Estimated by a model fitted to DFT

Calculations on vacancy-mediated P diffusion on the Ga sublattice in wurtzite gallium mononitride [P6₃mc] (singly negative) with ML-estimated DFT-HSE06 yield a migration barrier of 3.52 eV.

Calculations on Sn hopping between interstitial positions in 4H-carborundum [P6₃mc] (doubly negative) with ML-estimated DFT-HSE06 yield a migration barrier of 2.13 eV.